Machine-learning estimates, not calculations

- TiO2 in I41/amd, I_O–V_O pair, q = +3, anatase: ML-HSE06 diffusion barrier 2.26 eV
- GaP in F-43m, migration of interstitial W, zinc-blende, charge +2: ML-r2SCAN long-range migration barrier 1.43 eV
- 3C-SiC in No. 216, vacancy-mediated vanadium diffusion on the Si sublattice, q=+1: estimated r²SCAN migration barrier 5.74 eV
- La2O3 in P-3m1, interstitial arsenic diffusion, hexagonal, charge +5: surrogate HSE06 hopping barrier for long-range diffusion 1.92 eV
- Y2O3, mobile interstitial Hf, q = +2, bixbyite: ML-estimated r2SCAN activation energy for migration 2.17 eV
- MgO in Fm-3m, La hopping via vacancies, rock-salt, on Mg's site, paired with a vacancy of Mg, charge -1: ML-predicted r2SCAN diffusion barrier 3.09 eV
- BAs, +2 state of Ni_B–V_B pair, zinc-blende: ML-estimated r2SCAN migration barrier 3.77 eV
- LaAlO3 in R-3c, 0 state of mobile interstitial Si, rhombohedral: ML-predicted r2SCAN migration barrier 1.43 eV
- bixbyite In2O3, vacancy-assisted Br on O sites (with V_O), q = +1: estimated r2SCAN activation energy for migration 2.67 eV
- Cu2O in Pn-3m, Be interstitial with charge 0, cuprite: ML-estimated HSE06 hopping barrier for long-range diffusion 0.82 eV
- Si, 0 state of Ga atom at an interstitial site, diamond-cubic: ML-r2SCAN migration barrier 1.12 eV
- ZrO2 in P42/nmc, Au interstitial carrying total charge -1, tetragonal: ML-HSE06 rate-limiting migration barrier 1.29 eV
- ZnTe in F-43m, Al in interstitial configuration carrying total charge +1, zinc-blende: ML-predicted r2SCAN hopping barrier for long-range diffusion 0.97 eV
- C, -1 state of the H_C–V_C complex, diamond-cubic: ML-predicted r2SCAN migration enthalpy 4.87 eV
- GaSb in F-43m, +1 state of Co atom at an interstitial site, zinc-blende: ML-estimated r2SCAN energy barrier for diffusion (excluding formation) 0.45 eV
- GeO2, Co interstitial with charge +3, α-quartz: ML-predicted r2SCAN migration barrier 0.48 eV
- α-quartz SiO2, diffusing Re interstitials in the 0 charge state: estimated HSE06 rate-limiting migration barrier 1.11 eV
- HfO2, -1 state of O-site I with an adjacent O vacancy, polar orthorhombic: ML-estimated HSE06 migration barrier 3.55 eV
- Hf0.5Zr0.5O2 in hafnia's polar orthorhombic form, with Hf and Zr in alternate (001) planes, Cu_i carrying total charge 0: ML-r2SCAN activation energy for migration 1.21 eV
- CaF2, interstitial Mo atoms carrying total charge +2, fluorite-type: ML-predicted r2SCAN diffusion barrier 2.08 eV
- GaN in P63mc, As substituting Ga and migrating via a Ga vacancy in the -1 charge state, wurtzite: ML-predicted r2SCAN migration barrier 2.96 eV
- TiSi2 in Fddd, vacancy-mediated O diffusion, C54, on Ti's site, paired with a vacancy of Ti: surrogate r2SCAN diffusion barrier 4.17 eV
- zircon, ZrSiO4, +1 state of interstitial As atoms: ML-predicted r2SCAN migration barrier 0.6 eV
- YOF, La_Y–V_Y complex with charge -3, rhombohedral: ML-predicted r2SCAN energy barrier for diffusion (excluding formation) 3.16 eV
- AlAs in F-43m, Zn migration by the interstitial mechanism, zinc-blende, charge +2: ML-r2SCAN long-range migration barrier 0.53 eV
- orthorhombic Si2N2O, Te_i in the 0 charge state: ML-HSE06 diffusion barrier 0.73 eV
- SnO2, Y_Sn–V_Sn complex in the -5 charge state, rutile: ML-r2SCAN migration barrier 2.74 eV
- NiSi, Hf_Si bound to a nearest-neighbour Si vacancy, orthorhombic: ML-estimated r2SCAN energy barrier for diffusion (excluding formation) 1.94 eV
- InP, K atom at an interstitial site [+1], zinc-blende: surrogate HSE06 migration enthalpy 1.2 eV
- Al2O3 in C2/m, Mg interstitial, q = 0, θ-phase: estimated HSE06 migration energy 0.52 eV
- β-Ga2O3, substitutional Re on the Ga sublattice diffusing with a Ga vacancy, q = +1: ML-r2SCAN migration barrier 2.97 eV
- ZnSe in F-43m, vacancy-assisted Ti on Zn sites (with V_Zn) in the -2 charge state, zinc-blende: surrogate r2SCAN energy barrier for diffusion (excluding formation) 1.5 eV